Estimated by a model fitted to DFT

A nearest-neighbor pair of an extra, interstitial Fe atom and C at an O site in monoclinic Ga2O3 was studied in ML-predicted HSE06, where its binding energy (positive if they attract) (C_O(-1) + Fe_i(0) → C_O–Fe_i(-1)) equals 1.12 eV.
Within ML-predicted HSE06, the Cr_i defect with one Nb atom in place of a host Hf atom as its nearest neighbour in polar orthorhombic HfO2 is found to have an association energy for Nb_Hf(-1) + Cr_i(-2) → Nb_Hf–Cr_i(-3) of 0.62 eV.
Within estimated HSE06, the Sn_Zn-V_O pair in crystalline InGaZnO4, with Ga and Zn ordered in rows is found to have a binding energy (attraction positive) for Sn_Zn(+2) + v_O(0) → Sn_Zn–v_O(+2) of 1.09 eV.
A nearest-neighbor pair of substitutional Cl on the O sublattice and Br replacing an O atom in alpha-Al2O3 was studied in estimated HSE06, where its binding energy (positive if they attract) (Br_O(-1) + Cl_O(+1) → Br_O–Cl_O(0)) equals 1.15 eV.